Estimated by a model fitted to DFT

Q: What does surrogate HSE06 give for the Sb_Si substitutional defect as a nearest neighbour of the K-on-Si substitution in 4H-SiC (remark: shallow levels aren't counted)?
A: The position of the -1/-2 level above the VBM is 1.82 eV.

Task: estimate the ML-predicted HSE06 result for Sr occupying one Al site adjacent to Fe at a site normally held by Al in wurtzite AlN.
Answer: pair binding energy at total charge +1 0.46 eV

Task: estimate the ML-HSE06 result for an As_Hf substitution next to lanthanum substituting for hafnium in o-HfO2 (Pca21).
Answer: binding energy (positive if they attract) (Fermi level at mid-gap) 0.64 eV

Q: What does estimated HSE06 give for Lu on Si's site next to Mg on Si's site in α-quartz SiO2?
A: The binding energy (attraction positive) for Lu_Si(0) + Mg_Si(0) → Lu_Si–Mg_Si(0) is 3 eV.

Q: What does surrogate r2SCAN give for Fe atom at an interstitial site [+3] in GeO2 (rutile)?
A: The migration barrier is 0.84 eV.

Task: estimate the surrogate HSE06 result for interstitial Li beside a Cu_i interstitial in wurtzite GaN (P63mc).
Answer: binding energy evaluated at the valence band's top -0.74 eV